## Y45Zr18Si37 glass (at.%)
ML-r2SCAN results
remark: a learned potential made the glass
gravimetric density: 4.62 g/cm3

## Ca68Zr16Ta16 glass (at.%)
ML-r2SCAN results
remark: a learned potential made the glass
gravimetric density: 3.15 g/cm3

## amorphous Bi0.67Mg0.33O0.55N0.53
ML-r2SCAN+rVV10 results
remark: a learned potential made the glass
gravimetric density: 6.95 g/cm3

## amorphous La56Y44 oxynitride with 42% N
ML-r2SCAN+rVV10 results
remark: a learned potential made the glass
gravimetric density: 5.63 g/cm3

## amorphous Y2O3–Ta2O5 (78 mol% Y2O3, 22 mol% Ta2O5)
ML-r2SCAN+rVV10 results
remark: a learned potential made the glass
gravimetric density: 6.04 g/cm3

## Ti44Ni40P16 glass (at.%)
ML-r2SCAN results
remark: a learned potential made the glass
gravimetric density: 6.15 g/cm3

## amorphous Ge36Te13S51 (at.%)
ML-r2SCAN+rVV10 results
remark: a learned potential made the glass
gravimetric density: 3.48 g/cm3

## amorphous As39In13S18Te30
ML-r2SCAN+rVV10 results
remark: a learned potential made the glass
gravimetric density: 4.99 g/cm3